formula; symmetry; method; electron effective mass [electron masses]
Sr3Mg2O4Cl2; I4/mmm; ML-DFT (r2SCAN); 0.48
sodium plutonium oxide (Na2PuO4); I4/mmm; ML-DFT (r2SCAN); 3.3
Sr4HfSiO8; R-3; ML-DFT (r2SCAN); 0.55
magnesium chromium sulfide (Mg2Cr2S5); C2/m; ML-r²SCAN+rVV10; 1.50
rubidium thallium indium oxide (Rb2TlInO4); I-4; ML-DFT (r2SCAN); 0.37
NaCuThSe2S; P2_12_12; ML-r²SCAN+rVV10; 0.96
H2Si2O5; Pbcn; ML-DFT (r2SCAN); 0.50
Y2Mn2O5; Cm; ML-r²SCAN+U; 0.52
calcium indium iodide (CaInI3); Cmcm; ML-DFT (r2SCAN); 0.66
Cs4Si5Ni2Ge4O24; R3m; ML-DFT (r2SCAN); 9.2
C16H22K10O10; P6_3/mmc; ML-r²SCAN+rVV10; 1.89
C7H20ClO2PSi2; P-1; ML-r²SCAN+rVV10; 0.95
FrCsSb2S6; Immm; ML-r²SCAN+rVV10; 0.87
CaSnSe2; Imma; ML-r²SCAN+rVV10; 0.189
TlAg2AsO4; I-42m; ML-DFT (r2SCAN); 0.65
lithium gold titanium telluride (LiAu3TiTe4); P-43m; ML-r²SCAN+rVV10; 2.20
rubidium copper magnesium sulfide (RbCuMgS2); Cmme; ML-r²SCAN+rVV10; 0.48
C2H6N8O5; P-1; ML-r²SCAN+rVV10; 12.2
manganese gallium niobium oxide (MnGaNbO6); P4_2nm; ML-r²SCAN+U; 1.12
rubidium niobium oxide (RbNbO3); P4mm; ML-DFT (r2SCAN); 0.55
CuTeSeCl; P21/c; ML-r²SCAN+rVV10; 0.92
SrMoO4; I41/amd; ML-DFT (r2SCAN); 1.26
Ba5ZnSn2Te3Pt; P-1; ML-DFT (r2SCAN); 0.80
YBiO3; C2/c; ML-DFT (r2SCAN); 0.69
Sr29Sm2O32; I4/mmm; ML-DFT (r2SCAN); 0.54
Ga2CO; P-4m2; ML-DFT (r2SCAN); 0.183
lithium barium chloride (LiBaCl3); Pm-3m; ML-DFT (r2SCAN); 0.58
beryllium aluminum tantalum oxide (Be4AlTaO8); R3; ML-DFT (r2SCAN); 3.4
Ba2MgH6; P63mc; ML-r²SCAN+rVV10; 0.74
bismuth manganese tin sulfide (Bi2MnSnS6); Pmn2_1; ML-r²SCAN+rVV10; 0.43
HfSn15H64; C2/c; ML-DFT (r2SCAN); 1.95
zinc cobalt platinum oxide (ZnCoPtO4); Imma; ML-r²SCAN+U; 0.59